Machine-learning estimates, not calculations

* GeO2 (space group P3121), Sb interstitial, q = +5, α-quartz: ML-r2SCAN migration enthalpy 1.66 eV
* cubic In2O3, S in place of one O atom next to Ta replacing an In atom: ML-HSE06 binding energy (positive if they attract) (S_O(+6) + Ta_In(+2) → S_O–Ta_In(+8)) -2.82 eV
* diamond cubic Si, Pd_Si-Cu_i pair: ML-predicted HSE06 (remark: shallow levels aren't counted) thermodynamic charge transition level (0/-1) from the valence band 0.85 eV
* monoclinic HfO2, nearest-neighbour pair of one O atom in an interstitial position and an empty Hf lattice site: ML-HSE06 (remark: shallow levels aren't counted) transition level above valence band (0/-2) 1.98 eV
* bixbyite Y2O3, +1 state of vacancy-assisted I on O sites (with V_O): ML-predicted HSE06 rate-limiting migration barrier 2.99 eV
* zinc-blende ZnTe, P in interstitial configuration [+3]: surrogate r2SCAN rate-limiting migration barrier 1.06 eV
* 4H-SiC (space group P63mc), 1NN complex of an interstitial Fe atom with a single Zn atom replacing Si: surrogate HSE06 binding energy associated with Zn_Si(-1) + Fe_i(+1) → Zn_Si–Fe_i(0) 2.13 eV
* zinc-blende CdTe, Cu_i interstitial next to interstitial oxygen: surrogate HSE06 E_B (neutral) 0.19 eV